1. 4H-SiC/a-Zr0.9Ti0.1O2 interface: ML-r2SCAN with hybrid band edges (remark: a learned potential made the glass; this method failed a lab check) conduction band offset of Zr0.9Ti0.1O2 with respect to 4H-SiC 0.15 eV
2. CsCl-type HoRh(111) contact to NaCl-type NdN(100): ML-r2SCAN+rVV10 with HSE06 band edges (remark: this method failed a lab check; 4f levels left out) n-type Schottky barrier height -0.34 eV